Learned estimates of DFT results.

ML-DFT-r2SCAN predicts that crystalline Pt3W/Al2O3, interfacial oxygen 7 nm⁻² (remark: a learned potential made the glass) has a work of adhesion W_ad for rigid separation of 1.9 J/m^2.
ML-DFT-r2SCAN predicts that crystalline AuPt on amorphous HfO2 (remark: a learned potential made the glass) has a work of adhesion W_ad for rigid separation of 1.0 J/m^2.
ML-DFT-r2SCAN predicts that largely disordered PtZr/Al2O3, interfacial oxygen 2 nm⁻² (remark: a learned potential made the glass) has a work of adhesion W_ad for rigid separation of 3.6 J/m^2.
ML-DFT-r2SCAN predicts that crystalline HfAlN2/ZrO2 (remark: a learned potential made the glass) has a work of adhesion W_ad for rigid separation of 3.6 J/m^2.
ML-DFT-r2SCAN gives crystalline Sb/Al2O3, interfacial oxygen 4.5 nm⁻² (remark: a learned potential made the glass) a work of adhesion W_ad for rigid separation of 1.8 J/m^2.
ML-DFT-r2SCAN predicts that TaHf/Al2O3 (remark: a learned potential made the glass) has a work of adhesion W_ad for rigid separation of 3.7 J/m^2.
ML-DFT-r2SCAN gives crystalline MoC/HfSiO4, interfacial oxygen 7 nm⁻² (remark: a learned potential made the glass) a work of adhesion W_ad for rigid separation of 1.4 J/m^2.
ML-DFT-r2SCAN predicts that Ga3Ti/HfO2 (remark: a learned potential made the glass) has a work of adhesion W_ad for rigid separation of 1.2 J/m^2.
ML-DFT-r2SCAN gives TiPb/SiO2 (remark: a learned potential made the glass) a work of adhesion W_ad for rigid separation of 0.2 J/m^2.
ML-DFT-r2SCAN predicts that Zr3Ti/HfO2 (remark: a learned potential made the glass) has a work of adhesion W_ad for rigid separation of 3.9 J/m^2.
ML-DFT-r2SCAN gives crystalline TaYN2/HfO2, interfacial oxygen 7 nm⁻² (remark: a learned potential made the glass) a work of adhesion W_ad for rigid separation of 4.1 J/m^2.
ML-DFT-r2SCAN gives Ga3Ni/ZrO2 (remark: a learned potential made the glass) a work of adhesion W_ad for rigid separation of 0.7 J/m^2.
ML-DFT-r2SCAN predicts that Tl3In/ZrO2 (remark: a learned potential made the glass) has a work of adhesion W_ad for rigid separation of 0.3 J/m^2.
ML-DFT-r2SCAN predicts that InSi3 on amorphous SiO2 (remark: a learned potential made the glass) has a work of adhesion W_ad for rigid separation of 0.5 J/m^2.
ML-DFT-r2SCAN predicts that crystalline NbZrC2/HfSiO4 (remark: a learned potential made the glass) has a work of adhesion W_ad for rigid separation of 1.2 J/m^2.
ML-DFT-r2SCAN predicts that Ti3In/HfO2, interfacial oxygen 4.5 nm⁻² (remark: a learned potential made the glass) has a work of adhesion W_ad for rigid separation of 3.4 J/m^2.
ML-DFT-r2SCAN predicts that Zr3Ga/ZrO2 (remark: a learned potential made the glass) has a work of adhesion W_ad for rigid separation of 3.8 J/m^2.
ML-DFT-r2SCAN predicts that Ir3Rh on amorphous HfSiO4 (remark: a learned potential made the glass) has a work of adhesion W_ad for rigid separation of 0.9 J/m^2.
ML-DFT-r2SCAN gives CaTl/ZrO2 (remark: a learned potential made the glass) a work of adhesion W_ad for rigid separation of 2.6 J/m^2.
ML-DFT-r2SCAN predicts that largely disordered NiY/ZrO2 (remark: a learned potential made the glass) has a work of adhesion W_ad for rigid separation of 4.4 J/m^2.
ML-DFT-r2SCAN gives crystalline W3AlN4/SiO2 (remark: a learned potential made the glass) a work of adhesion W_ad for rigid separation of 1.1 J/m^2.
ML-DFT-r2SCAN predicts that TcSn/HfO2 (remark: a learned potential made the glass) has a work of adhesion W_ad for rigid separation of 0.4 J/m^2.
ML-DFT-r2SCAN gives largely disordered PtTi/Al2O3, interfacial oxygen 2 nm⁻² (remark: a learned potential made the glass) a work of adhesion W_ad for rigid separation of 3.3 J/m^2.
ML-DFT-r2SCAN predicts that V3Ta on amorphous Al2O3 with 2 O/nm² between them (remark: a learned potential made the glass) has a work of adhesion W_ad for rigid separation of 2.8 J/m^2.
ML-DFT-r2SCAN predicts that In3Ti/ZrO2 (remark: a learned potential made the glass) has a work of adhesion W_ad for rigid separation of 1.1 J/m^2.
ML-DFT-r2SCAN predicts that Ag3Al/HfO2 (remark: a learned potential made the glass) has a work of adhesion W_ad for rigid separation of 1.2 J/m^2.
ML-DFT-r2SCAN predicts that crystalline Si3Zr/ZrO2, interfacial oxygen 4.5 nm⁻² (remark: a learned potential made the glass) has a work of adhesion W_ad for rigid separation of 3.2 J/m^2.
ML-DFT-r2SCAN predicts that MoPb/HfSiO4, interfacial oxygen 2 nm⁻² (remark: a learned potential made the glass) has a work of adhesion W_ad for rigid separation of 0.7 J/m^2.
ML-DFT-r2SCAN predicts that crystalline Zr3Hf/SiO2 (remark: a learned potential made the glass) has a work of adhesion W_ad for rigid separation of 3.3 J/m^2.
ML-DFT-r2SCAN gives crystalline Zr3MoC4 on amorphous ZrO2 with 4.5 O/nm² between them (remark: a learned potential made the glass) a work of adhesion W_ad for rigid separation of 3.9 J/m^2.
ML-DFT-r2SCAN predicts that Mo3Nb/SiO2 (remark: a learned potential made the glass) has a work of adhesion W_ad for rigid separation of 1.9 J/m^2.
ML-DFT-r2SCAN predicts that crystalline Ti3MoC4/HfO2 (remark: a learned potential made the glass) has a work of adhesion W_ad for rigid separation of 1.4 J/m^2.